Approximate values from a learned model for known or invented materials (not first-principles results):

ML-r2SCAN+rVV10 gives tetragonal CdBe3Te4 in I-42m (at 300 K) an isotopically pure lattice thermal conductivity of 11.3 W/m-K.

ML-r2SCAN+rVV10 predicts that CsMgP in P3 (at 300 K) has an isotopically pure lattice thermal conductivity of 2.40 W/m-K.

ML-r2SCAN meta-GGA gives rhombohedral Mn2NiGeO4 in R3m (temperature: 300) a κ_L (avg., isotopically pure, 300 K, r2SCAN-BTE) of 4.8 W/m-K.

ML-r2SCAN+rVV10 predicts that trigonal Rb16Mg4Sn3P12 in P-31m (temperature: 300) has a κ_L (avg., isotopically pure, 300 K, r2SCAN-BTE) of 0.66 W/m-K.

ML-r2SCAN+rVV10 predicts that tetragonal Tl2HgNpTe4 in I-42m has a κ_L (avg., isotopically pure, 300 K, r2SCAN-BTE) of 0.35 W/m-K.

ML-r2SCAN+rVV10 predicts that triclinic NaZrAlTe2Se3 in P-1 has a κ_L (avg., isotopically pure, 300 K, r2SCAN-BTE) of 0.96 W/m-K.

ML-r2SCAN+rVV10 predicts that trigonal MoSiAs3 in P-3m1 (temperature: 300) has a κ_L (avg., isotopically pure, 300 K, r2SCAN-BTE) of 35 W/m-K.

ML-r2SCAN+rVV10 predicts that hexagonal Bi3AgSnS7 in P63 has a κ_L (avg., isotopically pure, 300 K, r2SCAN-BTE) of 0.68 W/m-K.

ML-r2SCAN meta-GGA predicts that tetragonal Cu2AlRhS4 in I-42m has a κ_L (avg., isotopically pure, 300 K, r2SCAN-BTE) of 7.7 W/m-K.

ML-r2SCAN+rVV10 predicts that tetragonal Tl2CdGeS4 in I-42m (temperature: 300) has a κ_L (avg., isotopically pure, 300 K, r2SCAN-BTE) of 0.59 W/m-K.

ML-r2SCAN+U predicts that monoclinic MgNiZrO4 in C2/m (at 300 K) has an isotopically pure lattice thermal conductivity of 11.1 W/m-K.

ML-r2SCAN meta-GGA gives triclinic BaCd5B2O9 in P-1 a κ_L (avg., isotopically pure, 300 K, r2SCAN-BTE) of 1.21 W/m-K.